Estimates, from a fitted model

compound | ML-estimated total thermal conductivity [W/(cm K)]
RbCN = 0.0160
SiTe1.7O0.3 = 0.0162
K5TbSnMo2O12 = 0.0122
Eu0.4Y0.6O0.96 = 0.0449
Cs2AgRhF6 = 0.0077
Cu0.68Ag0.3In0.75Ga0.25Te2 = 0.0147
GdCa4Bi3O10 = 0.0126
SrSi1.9P0.1 = 0.0364
CsPb2F5 = 0.0061
Tm5Cu6Pb3S13 = 0.0088
Zn1.66Ni0.34P2Se6 = 0.0235
monoclinic Al13Tl3O21 (Cm) = 0.0321
rhombohedral TlBr3 (R-3) = 0.00420
Ti2NiS4 = 0.0224
monoclinic Tl2Co3V2O8(OH)2 (C2/m) = 0.0151
La0.66Eu0.34Pd3 = 0.237
Dy3AuO6 = 0.0284
RbBaF3 = 0.0189
BeSiP2 = 0.65
NaLiSe (Pnma) = 0.0254
IrOCl = 0.143
K3Bi2I6Cl3 = 0.00276
KGe2Cl5 = 0.0071
trigonal Ca1.6Sr2.4Nb2O9 (P-3c1) = 0.0238